Estimates, from a fitted model

# ML-estimated formation enthalpy [eV/atom]; ML-estimated volume per atom [Å³]; ML-estimated thermal conductivity k [W m⁻¹ K⁻¹]; ML-estimated bulk modulus K [GPa]
Cu2.8Ga0.2: -0.02 11.89 161 140
KZr2F9: -3.9 15.38 1.83 29.8
MgH2WO5: -2.0 11.20 2.45 56
La2MgFe2: -0.01 23.9 3.78 46.9
Br6N6: 0.23 28.0 2.03 7.5
K2NaErCl6: -2.4 28.2 1.12 20.3
NbCo2Si: -0.50 12.47 19.6 225
K2Co2S3O12 (space group P2_13, #198): -1.8 13.13 2.53 43.2
Br7GeH3: -0.53 27.3 0.86 7.4
LiS2: -0.75 17.83 2.91 34.6
thallium(III) bromide (TlBr3) (space group R-3, #148): -0.56 33.7 0.420 12.8
In2Ru: -0.15 18.75 4.33 127
W2N (space group P63/mmc): -0.18 11.82 31.4 375
LaNd3Zr3O12: -3.8 14.09 1.60 161
DyY5: -0.07 32.8 10.7 39.8
Rb7YPd9Se14: -0.9 27.1 0.79 23.2
AsOF (space group R-3m, #166): -1.7 16.50 2.26 15.1
ordered In0.5Ga0.5: -0.03 22.6 67 47.0
Na0.8016K0.2004Al1.024Si1.979O6: -3.2 10.41 4.87 128
O10P7 (space group P-31m): -1.9 15.90 4.60 12.2
Ru0.25Pt0.75NbS: -0.76 16.00 2.70 176
diphosphorus trisulfide (P2S3): -0.25 23.1 2.91 13.7
sodium hexabromorhenate (Na2ReBr6): -1.1 29.8 0.73 16.1
Hf3As4: -1.0 19.17 3.79 122